Calculated results with some random noise added

Formula & Case & Functional & Remark & Result \\
\hline
m-hafnia & N–vacancy defect pair (N$_{O}$–v$_{O}$) & approximate hybrid DFT (HSE06) & the host may rearrange around N_O–v_O(+5) & transition level above valence band (+5/+4) 0.76 eV \\
4H-silicon carbide & B–O defect pair (B$_{C}$–O$_{i}$) & approximate hybrid DFT (HSE06) & - & binding energy (positive if they attract) (B_C(+1) + O_i(+1) → B_C–O_i(+2)) 3.19 eV \\